Within ML-r2SCAN+rVV10, Ra4Se10SnSr4 in P21/c is found to have a m_e* (DOS) of 0.50 m0.

NH4V(NH3)O(CsO4) in P21 was studied in ML-r2SCAN+U+rVV10, where its m_e* (DOS) equals 13.8 m0.

Within ML-r2SCAN+rVV10, Dy2Y4C3Br3N9 in Cm is found to have a m_e* (DOS) of 1.82 m0.

C9H12ClCuBi5O6 in P-1 was studied in ML-r2SCAN+rVV10, where its m_e* (DOS) equals 6.3 m0.

BaCdSe4Si in Fdd2 was studied in ML-r2SCAN+rVV10, where its m_e* (DOS) equals 0.51 m0.

Within ML-DFT (r2SCAN), Ca4S5Sr in Imm2 is found to have a m_e* (DOS) of 0.99 m0.

Within ML-r2SCAN+rVV10, C8H4F4P2O4 in C2/c is found to have a m_e* (DOS) of 6.4 m0.

Ba5Cu2S6 in Pbam was studied in ML-r2SCAN+rVV10, where its m_e* (DOS) equals 0.86 m0.

Within ML-HSE06 + spin-orbit coupling, HgIn4P4Se in R3m is found to have a m_e* (DOS) of 0.066 m0.

AlK3O3 in P63/m was studied in ML-r2SCAN+U, where its m_e* (DOS) equals 0.48 m0.

C10H12ClSrO2 in P-1 was studied in ML-r2SCAN+rVV10, where its m_e* (DOS) equals 5.9 m0.

Within ML-r2SCAN+rVV10, BaCa3Se4 in P4/mmm is found to have a m_e* (DOS) of 0.78 m0.

Within ML-DFT (r2SCAN), Ca2K2S6U in C2/m is found to have a m_e* (DOS) of 28 m0.

Within ML-DFT (r2SCAN), K2Hf2O5 in P41212 is found to have a m_e* (DOS) of 0.78 m0.

Within ML-r2SCAN+U, CaFeLa4RbS12Sn in P222 is found to have a m_e* (DOS) of 3.7 m0.

AlBaCl6Fr in Imma was studied in ML-r2SCAN+U, where its m_e* (DOS) equals 0.43 m0.

bazirite (BaO9Si3Zr) was studied in ML-DFT (r2SCAN), where its m_e* (DOS) equals 2.26 m0.

Within ML-DFT (r2SCAN), Cl5FeK in Immm is found to have a m_e* (DOS) of 3.5 m0.

BaS4SnZn in Ama2 was studied in ML-r2SCAN+rVV10, where its m_e* (DOS) equals 0.58 m0.

Br5CuGeK2 in Cmc21 was studied in ML-r2SCAN+rVV10, where its m_e* (DOS) equals 1.08 m0.

Within ML-r2SCAN+rVV10, In2PaSe6Y2 in C2/m is found to have a m_e* (DOS) of 3.4 m0.

Within ML-r2SCAN+rVV10, H4N12S2 in P3m1 is found to have a m_e* (DOS) of 6.1 m0.

Within ML-r2SCAN+U, CsO8Tc2V in P-3 is found to have a m_e* (DOS) of 4.8 m0.

Within ML-DFT (r2SCAN), Rb3Mg2ZnF9 in P-3m1 is found to have a m_e* (DOS) of 0.52 m0.